Calculated results with some random noise added

formula  space group  system  method  remark  result
W  -  Zr on W moving with a neighbouring V_W, bcc  approximate r2SCAN  -  migration energy (in all three dimensions) 1.88 eV
diamond cubic Si  Fd-3m  nearest-neighbor pair of nitrogen replacing a silicon atom and indium on the silicon site  approximate HSE06  at or just beyond a band edge in HSE06  location of ε(0/-1) above the valence band edge 1.64 eV
Si2N2O  Cmc21  C on the N site paired with a vacancy on the N site  approximate HSE06  C_N–v_N can rearrange into a lower defect  transition level above valence band (+3/+2) -0.17 eV
monoclinic ZrO2  -  N on O's site next to Ta on Zr's site  approximate HSE06  -  binding energy of the pair in charge state -1 0.65 eV
β-Si3N4  -  H_i interstitial beside a vacant Si site  approximate HSE06  the host may rearrange around v_Si–H_i(0); the host may rearrange around v_Si–H_i(-1)  0/-1 thermodynamic level (from VBM) 1.12 eV
corundum (Al2O3)  -  C-on-Al substitution and Ca on the Al sublattice side by side  approximate HSE06  -  charge-conserving binding energy for C_Al(+1) + Ca_Al(0) → C_Al–Ca_Al(+1) 1.27 eV
HfSiO4  I41/amd  +1 state of the Cl_O-V_O pair, zircon-type  approximate r2SCAN  At the highest saddle the closed shell isn't the lowest electronic state  migration barrier (in all three dimensions) 4.41 eV
4H-SiC  -  vacancy-mediated Ga_Si (V_Si partner) with charge -1, unpaired electrons: 2  approximate HSE06  -  long-range migration barrier (within the (0 0 1) plane) 5.95 eV
alpha-quartz SiO2  P3221  substitutional carbon on the oxygen sublattice paired with a fluorine atom occupying an oxygen site  approximate HSE06  C_O–F_O(+1) has rearranged away from the named sites; C_O–F_O(0) has rearranged away from the named sites  transition level below conduction band (+1/0) 6.25 eV
zinc-blende AlAs  -  -2 state of Hf substituting Al and migrating via a Al vacancy  approximate HSE06  -  long-range migration barrier (in all three dimensions) 2.4 eV
wurtzite AlN  -  Hf on Al's site next to Hf on Al's site  approximate HSE06  -  position of the +1/0 level above the VBM 4.04 eV
hexagonal GaN  -  vacant gallium site paired with a V_N vacancy  approximate HSE06  a lower state of v_Ga–v_N(+2) may be missing  transition level below conduction band (+2/+1) 2.22 eV
h-BN  P63/mmc  B_N-Be_B complex  approximate HSE06  -  0/-1 level, VBM-referenced 2.33 eV
m-HfO2  -  single F interstitial as a nearest neighbour of the C-on-O substitution  approximate HSE06  the host may rearrange around C_O–F_i(-1); C_O–F_i can rearrange into a lower defect  energy of the 0/-1 transition above the valence band top 3.95 eV
Hf0.5Zr0.5O2 in hafnia's polar orthorhombic form, with Hf and Zr in alternate (001) planes  -  complex of N replacing an O atom and a W_Hf substitution  approximate HSE06  a level of N_O–W_Hf may be missing  position of the -1/-3 level above the VBM 5.25 eV
Ge-I  -  substitutional Bi on the Ge sublattice next to S replacing a Ge atom  approximate HSE06  -  energy of the +1/-1 transition below the conduction band bottom 0.32 eV
zinc-blende GaSb  F-43m  nearest-neighbour pair of the Si_Sb substitutional defect and the Ga-on-Sb substitution  approximate HSE06  -  E_C − ε(-1/-2) 0.24 eV
Nb  Im-3m  Au hopping via vacancies, bcc, on Nb's site, paired with a vacancy of Nb  approximate r2SCAN  -  migration barrier (in all three dimensions) 0.78 eV
zincite (ZnO)  -  nearest-neighbor pair of F in place of one O atom and substitutional Cl on the O sublattice  approximate HSE06  -  binding energy associated with Cl_O(+1) + F_O(+1) → Cl_O–F_O(+2) -0.39 eV
bixbyite Y2O3  -  Cl on the O site  approximate HSE06  -  transition level above valence band (0/-1) 5.18 eV
TiO2  I41/amd  substitutional La on the Ti sublattice diffusing with a Ti vacancy in the -5 charge state, anatase  approximate r2SCAN  -  migration barrier (along [1 0 0]) 2.52 eV
β-Ga2O3  -  C on O's site next to In on Ga's site  approximate HSE06  -  transition level above valence band (-1/-2) 3.6 eV
bixbyite In2O3  -  W_In substitution paired with a H interstitial  approximate HSE06  -  reaction energy gain for W_In(+3) + H_i(+1) → W_In–H_i(+4) -0.61 eV
fluorite CaF2  -  vacancy of Ca next to interstitial H  approximate HSE06  -  0/-1 thermodynamic level (from VBM) 1.71 eV